{"formula": "K3LuBr6", "sg": "R-3", "xc": "ML-r2SCAN and r2SCAN+rVV10", "electronic permittivity": 2.69}
{"formula": "orthorhombic GdTmSc2O6", "sg": "#62", "xc": "ML-DFT (r2SCAN)", "electronic permittivity by r2SCAN": 4.41}
{"formula": "orthorhombic Be2SiO4 (beryllium silicate)", "sg": "#61", "xc": "ML-r2SCANh", "electronic permittivity": 2.75}
{"formula": "AgCdInS3", "sg": "Cc", "xc": "ML-DFT (r2SCAN)", "electronic permittivity by r2SCAN": 6.26}
{"formula": "tetragonal SbI7", "sg": "#113", "xc": "ML-DFT (r2SCAN)", "electronic permittivity by r2SCAN": 6.45}
{"formula": "Rb2Sb3O6(O2)", "sg": "P-1", "xc": "ML-hybrid DFT (HSE06)", "electronic permittivity": 3.23}
{"formula": "monoclinic MgNi(NH2)2F2", "sg": "#4", "xc": "ML-DFT (r2SCAN)", "electronic permittivity by r2SCAN": 2.81}
{"formula": "GeS2", "sg": "Pbam", "xc": "ML-hybrid DFT (HSE06)", "electronic permittivity": 4.94}
{"formula": "Mg3TiO5", "sg": "I4/mcm", "xc": "ML-hybrid DFT (HSE06)", "electronic permittivity": 3.20}
{"formula": "triclinic Cs2Rh2S3O13", "sg": "#1", "xc": "ML-r2SCAN and r2SCAN+rVV10", "electronic permittivity": 3.42}
{"formula": "orthorhombic MgAl6Ga3FeO16", "sg": "#37", "xc": "ML-DFT (r2SCAN)", "electronic permittivity by r2SCAN": 3.47}
{"formula": "monoclinic C10H8O6Zn", "sg": "#15", "xc": "ML-DFT (r2SCAN)", "electronic permittivity by r2SCAN": 2.90}
{"formula": "α-molybdenum(II) chloride", "xc": "ML-r2SCAN+U+rVV10 and HSE06", "electronic permittivity": 4.02}
{"formula": "HgMnTe3O12", "sg": "P2", "xc": "ML-HSE06, on the structure from r2SCAN", "electronic permittivity in HSE06": 4.21}
{"formula": "tetragonal Ba2LiHoPuBO8", "sg": "#129", "xc": "ML-r2SCAN and HSE06", "electronic permittivity": 3.97}
{"formula": "Cd3ZnTe4", "sg": "Pmn21", "xc": "ML-r2SCAN and r2SCAN+rVV10", "electronic permittivity": 7.39}